Surrogate-model predictions

SrTl(111) [Pm-3m] on CsCuO(110) [Cmcm] by surrogate r²SCAN+rVV10 (remark: this method failed a lab check: work of separation) -> work of separation 0.68 J/m²
FeNi(101) [P4/mmm] on AgInO₂(01-12) [R-3m] by surrogate r²SCAN+rVV10 (remark: this method failed a lab check: work of separation) -> work of separation 2.05 J/m²
LuS(100) [Fm-3m] on Nb₃Au(110) [Pm-3n] by surrogate r²SCAN+rVV10 -> work of separation 2.46 J/m²
Nb₃Te(110) [Pm-3n] on Rh₂P(110) [Fm-3m] by surrogate r²SCAN+rVV10 -> work of separation 4.45 J/m²
NbRu(111) [P4/mmm] on In(001) [I4/mmm] by surrogate r²SCAN+rVV10 -> work of separation 3.13 J/m²
Ce(111) on CaTiO3(001) (orthorhombic perovskite structure) by surrogate r²SCAN+rVV10 (remark: this method failed a lab check: a work of adhesion's change between two substrates) -> work of separation 1.79 J/m²
Pm-3m HfIr3(111) on P-3m1 Ba5Nb4O15(0001) by surrogate r²SCAN+rVV10 (remark: this method failed a lab check: work of separation) -> work of separation 1.44 J/m²
Zr₉S₂(001) [I4₁/amd] on ZrSiS(001) [P4/nmm] by surrogate r²SCAN+rVV10 -> work of separation 2.29 J/m²
NbTe₂(10-1) [C2/m] on ZnCO₃(10-14) [R-3c] by surrogate r²SCAN+rVV10 (remark: this method failed a lab check: work of separation) -> work of separation 0.25 J/m²
SrMg₂N₂(0001) [P-3m1] on ZnSe₂(110) [Pa-3] by surrogate r²SCAN+rVV10 -> work of separation 1.2 J/m²
interface between Y(0001) and berlinite-structured GaPO₄(01−12) by surrogate r²SCAN+rVV10 (remark: this method failed a lab check: a work of adhesion's change between two substrates) -> work of separation 2.79 J/m²
Al(001) on LiCl(110) (rock salt structure) by surrogate r²SCAN+rVV10 (remark: this method failed a lab check: a work of adhesion's change between two substrates) -> work of separation 0.26 J/m²